Rough figures, taken from calculations and perturbed at random

{"compound": "zircon-type hafnium orthosilicate", "system": "La-vacancy pair (La_Hf–v_O)", "method": "approximate HSE06 hybrid DFT", "transition level above valence band (+1/-1) [eV]": 3.33}
{"compound": "monoclinic gallium(III) oxide", "system": "C-Ca pair (C_O–Ca_Ga)", "method": "approximate HSE06 hybrid DFT", "remark": "the host may rearrange around C_O–Ca_Ga(+3); C_O–Ca_Ga(+3) may not be converged; the host may rearrange around C_O–Ca_Ga(+1)", "transition level above valence band (+3/+1) [eV]": 2.44}
{"compound": "tetragonal rutile stannic oxide", "system": "Al-Nb pair (Al_Sn–Nb_Sn)", "method": "approximate HSE06 hybrid DFT", "transition level above valence band (+1/0) [eV]": 0.73}
{"compound": "Cu2O (copper(I) oxide)", "space_group": "No. 224", "system": "Mg atom occupying a Cu lattice site (Mg_Cu)", "method": "approximate HSE06 hybrid DFT", "remark": "the host may rearrange around Mg_Cu(-1)", "transition level above valence band (0/-1) [eV]": 2.4}
{"compound": "HfZrO4 (HZO)", "space_group": "No. 7", "system": "N-Si pair (N_O–Si_Hf), an ordered alloy", "method": "approximate HSE06 hybrid DFT", "remark": "N_O–Si_Hf(+4) has rearranged away from the named sites", "transition level above valence band (+4/+3) [eV]": 1.42}
{"compound": "wurtzite GaN", "space_group": "P63mc", "system": "Li on Ga's site next to Zn on Ga's site", "method": "approximate HSE06 hybrid DFT", "remark": "the host may rearrange around Li_Ga–Zn_Ga(0)", "transition level above valence band (0/-1) [eV]": 1.25}
{"compound": "C", "space_group": "Fd-3m", "system": "Mg on C's site next to O on C's site", "method": "approximate HSE06 hybrid DFT", "transition level above valence band (+1/0) [eV]": 1.45}
{"compound": "monoclinic zirconium dioxide", "system": "Ti atom occupying a Zr lattice site (Ti_Zr)", "method": "approximate HSE06 hybrid DFT", "transition level above valence band (+1/0) [eV]": 0.11}
{"compound": "HfO2 (hafnia)", "space_group": "No. 29", "system": "Mg-H pair (Mg_Hf–H_i)", "method": "approximate HSE06 hybrid DFT", "remark": "the host may rearrange around Mg_Hf–H_i(+1)", "transition level above valence band (+1/-1) [eV]": 1.64}
{"compound": "2H-molybdenum disulphide", "system": "F-Ta pair (F_S–Ta_Mo)", "method": "approximate HSE06 hybrid DFT", "transition level above valence band (0/-1) [eV]": 0.6}
{"compound": "cubic Y2O3", "space_group": "Ia-3", "system": "Ca on Y's site next to Ge on Y's site", "method": "approximate HSE06 hybrid DFT", "remark": "some electrons of Ca_Y–Ge_Y(-3) may be the host's own", "transition level above valence band (-2/-3) [eV]": 5.26}
{"compound": "zinc-blende SiGe", "system": "vacancy-F pair (v_Ge–F_i), an ordered alloy", "method": "approximate HSE06 hybrid DFT", "remark": "v_Ge–F_i(+1) can rearrange into a lower defect; v_Ge–F_i can rearrange into a lower defect", "transition level above valence band (+1/-1) [eV]": -0.31}
{"compound": "zinc-blende gallium(III) arsenide", "system": "Te-vacancy pair (Te_As–v_Ga)", "method": "approximate HSE06 hybrid DFT", "transition level above valence band (-1/-2) [eV]": 0.36}
{"compound": "4H-silicon carbide", "space_group": "No. 186", "system": "As-O pair (As_Si–O_C)", "method": "approximate HSE06 hybrid DFT", "transition level above valence band (+3/+2) [eV]": 0.13}
{"compound": "theta-aluminum oxide", "system": "Hf-vacancy pair (Hf_Al–v_O)", "method": "approximate HSE06 hybrid DFT", "transition level above valence band (0/-1) [eV]": 5.61}
{"compound": "hexagonal boron nitride", "system": "Al-vacancy pair (Al_B–v_B)", "method": "approximate HSE06 hybrid DFT", "remark": "Al_B–v_B(0) has rearranged away from the named sites", "transition level above valence band (0/-1) [eV]": 3.62}